Estimates for ideal, clean interfaces

crystal & theory & remark & ideal work of separation [J/m^2] \\
\hline
Ta$_{2}$AlC (0001)/ErMg (110) interface & surrogate r2SCAN+rVV10 & - & 3.49 \\
Nb (111)/cubic ZrO$_{2}$ (111) interface & surrogate r2SCAN+rVV10 & this method failed a lab check: work of separation & 1.89 \\
Er (0001)/CoSn (10$\bar{1}$0) interface & surrogate r2SCAN+rVV10 & - & 3.32 \\
SrPd$_{5}$ (11$\bar{2}$1)/LiPb (10$\bar{1}$1) interface & surrogate r2SCAN+rVV10 & - & 2.22 \\
ZrH$_{2}$ (112)/Pt (100) interface & surrogate r2SCAN+rVV10 & - & 4.15 \\
P63/mcm Zr5Si3(10-10) on R-3m YOF(0001) & surrogate r2SCAN+rVV10 & this method failed a lab check: work of separation & 1.04 \\
YPt$_{2}$ (111)/Ir (111) interface & surrogate r2SCAN+rVV10 & - & 4.34 \\
HfSe$_{3}$ (101)/Si (110) interface & surrogate r2SCAN+rVV10 & - & 1.12 \\
ScPt (110)/TbHg (111) interface & surrogate r2SCAN+rVV10 & - & 2.31 \\
Ca$_{3}$BiN (110)/LaOF (001) interface & surrogate r2SCAN+rVV10 & - & 0.86 \\
Fe (111)/Ta$_{2}$Se (001) interface & surrogate r2SCAN+rVV10 & - & 1.57 \\
HgIn (01$\bar{1}$2)/KBr (100) interface & surrogate r2SCAN+rVV10 & this method failed a lab check: work of separation & 0.28 \\
K$_{2}$MgH$_{4}$ (001)/MgAs$_{4}$ (101) interface & surrogate r2SCAN+rVV10 & - & 0.52 \\
V$_{3}$Sn (100)/Ag$_{2}$O$_{3}$ (010) interface & surrogate r2SCAN+rVV10 & this method failed a lab check: work of separation & 8.12 \\
LaS (100)/Si (110) interface & surrogate r2SCAN+rVV10 & this method failed a lab check: work of separation & 1.8 \\
Nb$_{2}$AlC (0001)/Ba$_{3}$P$_{2}$O$_{8}$ (0001) interface & surrogate r2SCAN+rVV10 & this method failed a lab check: work of separation & 0.43 \\
P4/mmm TaRu(101) on F-43m BP(100) & surrogate r2SCAN+rVV10 & this method failed a lab check: work of separation & 4.18 \\
Pd$_{2}$Ge (11$\bar{2}$1)/K$_{2}$O (110) interface & surrogate r2SCAN+rVV10 & this method failed a lab check: work of separation & 1.35 \\
Ag (110)/AgScSe$_{2}$ (10$\bar{1}$0) interface & surrogate r2SCAN+rVV10 & this method failed a lab check: work of separation & 1.01 \\
Zr (0001) on top of Y$_{2}$Si$_{2}$O$_{7}$ (110) (thortveitite structure) & surrogate r2SCAN+rVV10 & this method failed a lab check: a work of adhesion's change between two substrates & 1.68 \\
HoTl (100)/CoGe (001) interface & surrogate r2SCAN+rVV10 & - & 3.8 \\
PdAs$_{2}$ (111)/cubic GeTe (111) interface & surrogate r2SCAN+rVV10 & this method failed a lab check: work of separation & 1.3 \\
In (101) on top of B-terminated HfB$_{2}$ (0001) (aluminium diboride structure) & surrogate r2SCAN+rVV10 & this method has passed no lab check, and failed one on pairs that react & 2.31 \\
AgScO$_{2}$ (0001)/NaRhO$_{2}$ (0001) interface & surrogate r2SCAN+rVV10 & - & 2.44 \\
HfSi$_{2}$ (021)/V$_{3}$B$_{2}$ (100) interface & surrogate r2SCAN+rVV10 & - & 4.17 \\
LaRu$_{2}$ (100)/Cu$_{3}$NbS$_{4}$ (100) interface & surrogate r2SCAN+rVV10 & this method failed a lab check: work of separation & 2.34 \\
Pd$_{4}$Se (110)/LaPt$_{2}$ (110) interface & surrogate r2SCAN+rVV10 & - & 3.81 \\
NbRu (110)/MgB$_{9}$N (10$\bar{1}$1) interface & surrogate r2SCAN+rVV10 & this method failed a lab check: work of separation & 4.54 \\
cubic La (111)/Ag (111) interface & surrogate r2SCAN+rVV10 & - & 2.02 \\
Cu$_{2}$GeTe$_{3}$ (010)/NiAs (10$\bar{1}$0) interface & surrogate r2SCAN+rVV10 & - & 0.64 \\
Nb (110)/Hf$_{3}$Te$_{2}$ (001) interface & surrogate r2SCAN+rVV10 & - & 1.76 \\
P6/mmm LaGa2(0001) on P63/mmc PtSb(10-10) & surrogate r2SCAN+rVV10 & - & 2.33 \\